* Sr₂Cr₂OSe₂F₂ in I4/mmm: ML-HSE06 ε_inf 4.80
* CsGd₂CuGe₂Se₄S₄ in Cmcm: ML-r2SCAN+rVV10 effective mass of holes 1.87 m₀